Rough figures, taken from calculations and perturbed at random.

Property: metastable (2+/+) thermodynamic transition level below the conduction band edge; system: the N$_{\mathrm{O}}$–Vac$_{\mathrm{Ga}}$ complex in β-Ga$_{2}$O$_{3}$ (remark: N_O–v_Ga(+1) can rearrange into a lower defect; N_O–v_Ga can rearrange into a lower defect); approximate HSE06 hybrid DFT value: about 2.55 eV.
Property: (0/−) thermodynamic transition level above the valence band edge; system: the Hf$_{\mathrm{Al}}$–Li$_{\mathrm{Al}}$ complex in wurtzite AlN; approximate HSE06 hybrid DFT value: about 1.5 eV.
With the approximate r2SCAN (VASP, relaxed) functional, the dopant segregation energy referenced to the bulk for wide sample 9 of the Si/amorphous Ti$_{0.50}$Si$_{0.50}$ interface with Al in place of Si at site 5 of layer 1 (surrounded by 2 Ti and 3 Si) works out to -1.3 eV.
Estimated E(solute at interface) − E(solute in bulk In$_{0.5}$Ga$_{0.5}$As) for oxygen occupying the arsenic site at the boundary between the In$_{0.5}$Al$_{0.5}$As layer and the underlying In$_{0.5}$Ga$_{0.5}$As(001) (1.44×10¹⁴ per cm²) (approximate r2SCAN meta-GGA): -1.03 eV.
If you need the band offset CBM(top layer) − CBM(bottom layer) for MgPSe$_{3}$/SiH bilayer, approximate r2SCAN+rVV10 with HSE06 band edges gives -0.97 eV.
According to approximate r2SCAN (VASP, relaxed, force limit: 0.01), the dopant segregation energy referenced to the bulk for the gallium impurity occupying germanium site 5 in plane 2, surrounded by 3 Ge and 1 Si, at an amorphous Ti$_{0.50}$(Si,Ge)0.50 contact on Si$_{0.5}$Ge$_{0.5}$ (wide sample 9) equals -0.36 eV.
Approximate r2SCAN meta-GGA highest solute-jump saddle-point energy E$_{sp}$ for the nitrogen–vacancy pair moving on the phosphorus sublattice in zinc-blende InP (charge state -1): 2.00 eV.
Evaluating the binding energy of the complex for E$_{F}$ at the VBM (isolated defects minus complex) for the P$_{\mathrm{Te}}$–P$_{\mathrm{Te}}$ complex in ZnTe (zinc telluride) (F$\bar{4}$3m) with approximate HSE06 hybrid DFT gives about 0.39 eV.
For the germanium–vacancy pair moving on the gallium sublattice in wurtzite GaN (charge state -2), the approximate r2SCAN meta-GGA upper limit of the migration energy for three-dimensional diffusion is about 3.18 eV.
If approximate r2SCAN meta-GGA is used for Co$_{\mathrm{i}}$ diffusion in β-Ga$_{2}$O$_{3}$ (charge state +1, unpaired electrons: 2), the resulting upper limit of the migration energy for three-dimensional diffusion is about 1.48 eV.
